Machine-learning estimates, not calculations

Fm-3m LaBi(100) on Pm-3m Mg3NF3(100) was studied in surrogate r²SCAN+rVV10 (remark: this method failed a lab check: work of separation), where its work of separation equals 0.48 J/m^2. I4/mmm Bi2O2Se (112) on a P63/mmc Al5C3N (0001) substrate was studied in surrogate r²SCAN+rVV10, where its work of separation equals 0.79 J/m^2. I4/mmm Ca2ZnN2 (110) on an I41/amd CaCrO4 (100) substrate was studied in surrogate r²SCAN+rVV10, where its work of separation equals 0.62 J/m^2. Within surrogate r²SCAN+rVV10, Pnma Fe3C(010) on Fd-3m YNi2(110) is found to have a work of separation of 3.97 J/m^2.